Estimates for ideal, clean interfaces

Sc5Si3(0001) (P63/mcm) covered by MnSb(10-11) (P63/mmc) / ML-r2SCAN+rVV10 / work of separation W_sep 2.48 J/m²
CuAlO2(01-12) (R-3m) covered by Ge(110) (Fd-3m) / ML-r2SCAN+rVV10 / work of separation W_sep 0.71 J/m²
Te(10-10) (P3121) covered by LaMg2(110) (Fd-3m) / ML-r2SCAN+rVV10 (remark: this method failed a lab check: work of separation) / work of separation W_sep 2.64 J/m²
Pnnm OsAs2(010) on P-421m BaSe3(001) / ML-r2SCAN+rVV10 / work of separation W_sep 1.11 J/m²
Pnma PdGe(101) on Fm-3m Pt(111) / ML-r2SCAN+rVV10 / work of separation W_sep 3.57 J/m²
Be(0001)/TaSi2(0001) interface / ML-r2SCAN+rVV10 (remark: this method has passed no lab check, and failed one on pairs that react) / work of separation W_sep 3.08 J/m²
FePt(001) (P4/mmm) covered by BaAg2(112) (Imma) / ML-r2SCAN+rVV10 / work of separation W_sep 2.16 J/m²
Ca3WO6(001) (P21/c) covered by Hf5Si3(10-10) (P63/mcm) / ML-r2SCAN+rVV10 (remark: this method failed a lab check: work of separation) / work of separation W_sep 2.08 J/m²
Pt(111)/B-terminated MoB2(0001) interface / ML-r2SCAN+rVV10 (remark: this method has passed no lab check, and failed one on pairs that react) / work of separation W_sep 3.52 J/m²
In(101)/SrMoO4(001) interface / ML-r2SCAN+rVV10 (remark: this method failed a lab check: a work of adhesion's change between two substrates) / work of separation W_sep 0.41 J/m²
Os(0001) on W-ended W2B(001) (CuAl2 structure) / ML-r2SCAN+rVV10 (remark: this method has passed no lab check, and failed one on pairs that react) / work of separation W_sep 6.33 J/m²
La2O3(0001) (P-3m1) covered by HfGeO4(001) (I41/a) / ML-r2SCAN+rVV10 / work of separation W_sep 1.94 J/m²
Ga2AsP(001) (P-4m2) [zincblende (100)] covered by YIr2(100) (Fd-3m) / ML-r2SCAN+rVV10 (remark: this method failed a lab check: work of separation) / work of separation W_sep 3.37 J/m²
I4/m Nb5Se4(100) on P-3m1 Ni2In3(10-10) / ML-r2SCAN+rVV10 / work of separation W_sep 0.94 J/m²
I4/mcm TiSb2(101) on Pnnm NiSb2(010) / ML-r2SCAN+rVV10 / work of separation W_sep 1.24 J/m²
Ag2BaS2(0001) (P-3m1) covered by Pd3Te2(021) (Cmcm) / ML-r2SCAN+rVV10 (remark: this method failed a lab check: work of separation) / work of separation W_sep 1.02 J/m²